These calculated values have been blurred a little, so none is exact

When the complex formed by a tantalum substitutional on hafnium and an yttrium substitutional on hafnium (TaHf–YHf) in polar orthorhombic HfO2 (Pca2_1) is calculated with approximate hybrid DFT (HSE06), the pair binding energy (isolated defects minus complex) for neutral pair from neutral constituents is 4.59 eV. When the complex formed by a zirconium substitutional on silicon and interstitial fluorine (Zr_Si–F_i) in α-quartz SiO2 (P3_221) is calculated with approximate hybrid DFT (HSE06) (remark: Zr_Si–F_i can rearrange into a lower defect; F_i can rearrange into a lower defect), the pair binding energy (isolated defects minus complex) for (Zr_Si-F_i)^- formed from Zr_Si^0 + F_i^- is 0.76 eV.